Output of a DFT surrogate for materials that may not exist (not calculations):

At the ML-r2SCAN+rVV10 level, TiAl(101) on Al-ended Ti3AlC2(0001) (312 MAX structure) (remark: this method failed a lab check) shows a work of separation (WoS) of 3.1 J m⁻².